Surrogate-model predictions

Within surrogate HSE06, the (As_O + Mn_i) complex in tetragonal SnO is found to have a binding energy (positive if they attract) (Fermi level at the conduction band's bottom) of 0.64 eV.
Within ML-HSE06, the (Sc_Ge + V_Si) complex in zinc-blende Si0.5Ge0.5 (ordered alloy structure) is found to have a binding energy (positive if they attract) (Sc_Ge(-1) + v_Si(+1) + h⁺ → Sc_Ge–v_Si(+1)) of 1.51 eV.
Within ML-HSE06, the (Cr_i + Mn_i) complex in 4H-SiC is found to have a binding energy (positive if they attract) (between neutral defects) of 1.35 eV.
F on O's site next to Ti on Al's site in theta-Al2O3 in C2/m was studied in surrogate HSE06, where its binding energy (positive if they attract) (Fermi level at the conduction band's bottom) equals 0.59 eV.